Rough figures, taken from calculations and perturbed at random

{"formula": "alpha-quartz SiO2", "sg": "P3221", "case": "Zr on Si's site next to interstitial F", "xc": "approximate HSE06", "remark": "Zr_Si–F_i(+1) can rearrange into a lower defect; Zr_Si–F_i can rearrange into a lower defect; the host may rearrange around Zr_Si–F_i(+1); F_i(+1) can rearrange into a lower defect; F_i can rearrange into a lower defect", "binding energy Eb (p-type limit, EF = Ev, positive = bound) [eV]": 1.02}
{"formula": "cubic Y2O3", "sg": "Ia-3", "case": "Si on Y's site next to a vacancy of O", "xc": "approximate HSE06", "binding energy Eb ((Si_Y–V_O)^• formed from Si_Y^• + V_O^×, positive = bound) [eV]": 0.79}
{"formula": "rutile SnO2", "sg": "P42/mnm", "case": "pair made of aluminum incorporated on the tin sublattice and indium incorporated on the tin sublattice (Al_Sn–In_Sn)", "xc": "approximate HSE06", "binding energy Eb ((Al_Sn–In_Sn)′ formed from Al_Sn^× + In_Sn′, positive = bound) [eV]": -0.06}
{"formula": "wurtzite GaN", "sg": "P63mc", "case": "C on Ga's site next to interstitial F", "xc": "approximate HSE06", "remark": "C_Ga–F_i can rearrange into a lower defect; F_i can rearrange into a lower defect", "binding energy Eb ((C_Ga–F_i)^• formed from C_Ga^• + F_i^×, positive = bound) [eV]": 1.46}
{"formula": "4H-SiC", "case": "pair made of chlorine incorporated on the carbon sublattice and nitrogen incorporated on the carbon sublattice (Cl_C–N_C)", "xc": "approximate HSE06", "binding energy Eb ((Cl_C–N_C)^× formed from Cl_C′ + N_C^•, positive = bound) [eV]": 0.66}
{"formula": "baddeleyite-type HfO2", "case": "pair made of scandium incorporated on the hafnium sublattice and a hydrogen interstitial defect (Sc_Hf–H_i)", "xc": "approximate HSE06", "binding energy Eb (neutral pair from neutral constituents, positive = bound) [eV]": 5.67}
{"formula": "α-Al2O3", "sg": "R-3c", "case": "pair made of silicon incorporated on the aluminum sublattice and zirconium incorporated on the aluminum sublattice (Si_Al–Zr_Al)", "xc": "approximate HSE06", "remark": "some electrons of Si_Al–Zr_Al(-4) may be the host's own; some electrons of Si_Al(-3) may be the host's own", "binding energy Eb ((Si_Al–Zr_Al)′′′′ formed from Si_Al′′′ + Zr_Al′, positive = bound) [eV]": 1.95}
{"formula": "anatase TiO2", "sg": "I41/amd", "case": "Nb on Ti's site next to a vacancy of Ti", "xc": "approximate HSE06", "binding energy Eb (n-type limit, EF = Ec, positive = bound) [eV]": 0.64}